Calculated results with some random noise added

With approximate hybrid DFT (HSE06), we obtain for the Zr$_{Si}$–V$_{Si}$ pair in quartz (SiO$_{2}$) (space group P3$_{2}$21) (remark: Zr_Si–v_Si(-4) can rearrange into a lower defect; Zr_Si–v_Si(-4) has rearranged away from the named sites; Zr_Si–v_Si(-4) may not be converged; Zr_Si–v_Si can rearrange into a lower defect; v_Si(-4) may not be converged) an E$_{b}$ for Zr$_{Si}^{0}$ + V$_{Si}^{4-}$ ⇌ (Zr$_{Si}$-V$_{Si}$)$^{4-}$ (positive if bound) of 1.57 eV.

With approximate hybrid DFT (HSE06), we obtain for the Ti$_{Hf}$–V$_{O}$ pair in monoclinic HfO$_{2}$ (space group P2$_{1}$/c) an E$_{b}$ for Ti$_{Hf}^{0}$ + V$_{O}^{+}$ ⇌ (Ti$_{Hf}$-V$_{O}$)$^{+}$ (positive if bound) of 1.15 eV.

With approximate hybrid DFT (HSE06), we obtain for the Zn$_{Ga}$–F$_{i}$ pair in GaN (remark: Zn_Ga–F_i can rearrange into a lower defect; F_i can rearrange into a lower defect) an E$_{b}$ for Zn$_{Ga}^{-}$ + F$_{i}^{0}$ ⇌ (Zn$_{Ga}$-F$_{i}$)$^{-}$ (positive if bound) of 0.31 eV.

Calculations on the S$_{N}$–Sc$_{Al}$ pair in AlN with approximate hybrid DFT (HSE06) yield an E$_{b}$ for Fermi level at the conduction band minimum (positive if bound) of 0.67 eV.

Calculations on the N$_{O}$–Y$_{Zr}$ pair in ordered Hf$_{0.5}$Zr$_{0.5}$O$_{2}$ (space group Pc) (ordered alloy) with approximate hybrid DFT (HSE06) yield a (+/2+) CTL above the VBM of 1.55 eV.

With approximate DFT (r2SCAN), we obtain for Cl migration by the interstitial mechanism in Si (space group Fd-3m) (diamond-cubic, charge +1) (remark: The program warned of excitonic_instability at the lowest form or on the highest hop, so an electronic state may not be the lowest; At the highest saddle the closed shell isn't the lowest electronic state) a migration barrier in all three dimensions of 2.58 eV.